Provenance: each value below was estimated by a machine-learned model emulating the named method, and none was calculated or measured. Some random noise has been added.

Checked the ML-predicted HSE06 pairing energy (isolated neutral defects minus neutral pair, positive if bound) for one Sc atom in place of a host Si atom in the first coordination shell of the V_O defect in α-quartz SiO2 and got 3.1 eV.
When Te substituting for O adjacent to Si substituting for O in Y2O3 (Ia-3) (remark: all defects neutral) is treated with ML-predicted HSE06, the pair binding energy is 0.5 eV.
The ML-predicted HSE06 pair dissociation energy (energy needed to split the neutral pair into isolated neutral defects) for Sc at a site normally held by Si and substitutional H on the C site in adjacent positions in the 4H-SiC lattice is 2.6 eV.
Entry for O at a site normally held by N as a nearest neighbour of one S atom in place of a host N atom in BN (P63/mmc): ML-predicted HSE06 defect-pair binding energy (all species neutral, positive for attraction) = about 1.99 eV.
What does ML-predicted HSE06 give for the defect-pair binding energy of a single S atom replacing O in the first coordination shell of the Se_O substitutional defect in monoclinic ZrO2 (remark: all defects neutral)? 0.1 eV.
